Learned estimates of DFT results (not first-principles results)

ML-r2SCANh predicts that RbCdAs (P4/nmm, #129) has a static permittivity of 14.3. ML-r2SCAN+rVV10 with HSE06 band edges predicts that F_Se in AgBiP2Se6 (R-3, #148) (under the most favorable growth conditions for the defect) (remark: further charges may be stable) has a formation energy with Fermi level in mid gap of 0.98 eV.